Output of a DFT surrogate (not first-principles results).

ML-r2SCAN and r2SCAN+rVV10 run on BaCa4S5 (Immm) finished: electronic permittivity = 4.59
ML-r2SCAN+rVV10 run on amorphous aluminum silicon tungsten oxide (Al0.77Si0.18W0.05O1.665) (remark: a learned potential made the glass) finished: formation energy = -3.09 eV/atom
ML-r2SCAN+rVV10 with HSE06 band edges run on Cs2PtC2(11-20)/Ta3N5(001) finished: valence offset (film less substrate) = 0.96 eV
ML-r2SCAN+rVV10 with HSE06 band edges run on Ti(10-10)/Ga2S3(010) interface (remark: this method failed a lab check) finished: electron barrier = 1.20 eV
ML-r2SCAN+rVV10 with HSE06 band edges run on Ba2Al2Se5 (Pbca), barium vacancy (remark: further charges may be stable) finished: transition level above valence band (0/-1) = 0.77 eV
ML-HSE06 hybrid DFT run on NaP (sodium monophosphide) (P2_12_12_1), carbon-on-phosphorus substitution (remark: further charges may be stable) finished: transition level above valence band (0/-1) = 0.86 eV
an ML model of the study of adsorption in HSE06+D4 (starting from r2SCAN's structures) run on Sc2NbC2 (C2/c), (010) surface finished: adsorption energy of H by HSE06+D4 = -1.29 eV
ML-r2SCAN meta-GGA run on SrCoGe3 (I4mm) finished: energy of formation = -0.34 eV per atom
ML-r2SCAN meta-GGA run on NbIr on InAlP2(001) finished: interface energy = 0.57 J/m²
ML-r2SCAN meta-GGA run on Y5MgRh6 (Immm), neutral magnesium vacancy, magnesium-rich environment finished: defect formation energy = 2.45 eV
ML-HSE06 hybrid DFT run on Si5Te4Se6 (Pa-3), (100) surface, from the bulk band edges finished: ionization potential = 6.22 eV
ML-r2SCAN with hybrid band edges run on 4H-SiC channel with an a-Y0.8Mg0.2O1.4 dielectric (remark: a learned potential made the glass; this method failed a lab check) finished: electron barrier = -0.03 eV